Estimates for ideal, clean interfaces

formula	functional	remark	work of separation [J/m²]
monoclinic Ta$_{2}$O$_{5}$(110)/cubic Li$_{2}$Se(110)	ML-predicted r2SCAN+rVV10	-	0.93
Au(001) in contact with WO$_{3}$(010)	ML-predicted r2SCAN+rVV10	this method failed a lab check: a work of adhesion's change between two substrates	0.42
orthorhombic VB(001)/orthorhombic TiB(001)	ML-predicted r2SCAN+rVV10	-	4.87
Ba(110) in contact with TiAl-terminated Ti$_{3}$AlC(111)	ML-predicted r2SCAN+rVV10	this method has passed no lab check, and failed one on pairs that react	1.67